Estimated by a model fitted to DFT

Formula; Method; Remark; Interfacial work of separation [J/m²]
lanthanum indate (100) on calcium cyanamide (11-20); ML-r2SCAN+rVV10; -; 1.27
Y2BiO2(101) on molybdenum digermanide (001); ML-r2SCAN+rVV10; -; 1.55
zirconium monosilicide (001) on zirconium disulfide (0001); ML-r2SCAN+rVV10; this method failed a lab check: work of separation; 1.28
Mo3Ge(110) on zinc tungstate (010); ML-r2SCAN+rVV10; this method failed a lab check: work of separation; 1.71
calcium molybdate (112) on Ba2ZnSb2(010); ML-r2SCAN+rVV10; -; 0.79
Fd-3m HfW2(111) on Im-3m W(110); ML-r2SCAN+rVV10; -; 6.5
niobium diantimonide (001) on YGa2(0001); ML-r2SCAN+rVV10; -; 2.4
silica(001) [P41212] on lithium bromide (100); ML-r2SCAN+rVV10; -; 1.03
P-1 In4Sn3O12(01-1) on P-3m1 PtS2(0001); ML-r2SCAN+rVV10; -; 0.5
rhenium(10-10) on tetragonal barium titanate (210); ML-r2SCAN+rVV10; this method failed a lab check: work of separation; 2.2
gold(111) on TiIr3(100); ML-r2SCAN+rVV10; -; 4.08
Sc3InN(100) on Nb2AlC(10-10); ML-r2SCAN+rVV10; -; 2.21